# Approximate values from a learned model for possibly hypothetical materials (not simulated directly)

According to ML-r2SCAN, quasi-harmonic to first order, Th(CO3)2 [C2/c, monoclinic] has a direction-averaged linear expansion coefficient αL(300 K) computed with the r2SCAN functional of 6.5 ppm/K.

At the ML-r2SCANh level, Mg15NiSn16P32 [P-4, tetragonal] shows an E_f of -0.39 eV per atom.

According to ML-r2SCAN+rVV10, ordered Cs5K0.5Rb0.5Ti2O7 [P-1, triclinic] has a bulk modulus B of 31.9 GPa.

At the ML-r2SCAN with hybrid band edges level, an amorphous La0.8Zr0.2O1.16N0.29 gate dielectric on 1L MoS2 (remark: a learned potential made the glass; this method failed a lab check) shows a conduction-band offset ΔEc (La0.8Zr0.2O1.16N0.29 relative to MoS2) of 2.87 eV.

According to ML-r²SCAN, the ScNi2–Ge(110) interface has an energy per unit interface area of 0.04 J m⁻².

At the ML model of a dielectric-dependent hybrid + SOC level, the Sr0.5Ca0.5Zr0.5Ti0.5O3/LaScO3 heterojunction, strained to LaInO3 (001) (remark: this method failed a lab check) shows a CBM of LaScO3 relative to Sr0.5Ca0.5Zr0.5Ti0.5O3 of 1.76 eV.

According to ML-r²SCAN, Co2Be2B [P-3m1] has an E_f of -0.12 eV per atom.

At the ML-r²SCAN level, Sr9Al2Ge3Mo2O24 [Ia-3d, cubic] shows a bulk modulus B of 161 GPa.

At the ML-r²SCAN level, CoMn2Se4 [C2/m] shows a predicted energy gap of 0.00 eV.

According to ML-r²SCAN, Y2ZnSe4 [Fd-3m] has an ε∞ (r2SCAN) of 6.83.

At the ML-HSE level, F on O's site in SrSnTeO6 [P312] (remark: further charges may be stable) shows a (0/-1) thermodynamic transition level above the valence band edge of 3.66 eV.

According to ML-r2SCAN+rVV10, AgMg2ScS4 [I4/mmm, tetragonal] has a predicted energy gap of 0.56 eV.

At the ML-HSE level, Li7O2I3 [I4/mmm, tetragonal] shows an electronic part of the relative permittivity (εel) of 3.65.

At the ML-r²SCAN level, the Li4Al11Ga7O29(010) surface [C222_1, orthorhombic] shows a specific surface energy of 1.61 J m⁻².

According to ML-r²SCAN, Zn in Rh at 600 K has an intergranular segregation free energy of -0.24 eV.

According to ML-r2SCAN with HSE06 band edges, the Sc5Si3–Ga2AsP(001) interface (remark: this method failed a lab check) has an n-SBH of 0.80 eV.

At the ML-r2SCAN with HSE06's shift level, amorphous Si0.64Ca0.18B0.09La0.09O0.829N0.6 (remark: a learned potential made the glass; this method failed a lab check) shows a predicted optical band gap (Tauc) of 4.99 eV.

At the ML-r2SCAN+rVV10 level, Fm-3m NaI(110) on F-43m LuNiSb(110) (remark: this method failed a lab check) shows a work of interfacial separation of 0.93 J m⁻².

At the ML-r2SCAN with HSE06 band edges level, Nb5Si3 on AlGaSb2(110) (remark: this method failed a lab check) shows an n-SBH of 0.39 eV.

At the ML-r²SCAN level, the Sr6N3ClF2(01-13) surface [P-3m1, trigonal] (from the bulk band edges) shows an ionization potential (IP) of 2.65 eV.

At the ML-GGA-PBEsol level, Ni3Ge [P4/mmm] shows an intrinsic resistivity at 300 K of 29.3 micro-ohm cm.

At the ML-r²SCAN level, double perovskite Ba2InNbO6 shows an electronic part of the relative permittivity (εel) of 4.51.

According to ML-GGA-PBEsol, RuCo8 [I4/mmm] has an intrinsic resistivity at 300 K of 7.1 micro-ohm cm.

At the ML-r2SCAN+rVV10 level, amorphous Ti38In10Te52 (remark: a learned potential made the glass) shows a ΔEf of -0.42 eV per atom.